# Approximate values from a learned model for materials that may not exist

crystal  functional  remark  density [g/cm^3]
a-Mg–In–Se (34 at.% Mg, 7 at.% In and 59 at.% Se)  ML-r²SCAN+rVV10  a learned potential made the glass  4.2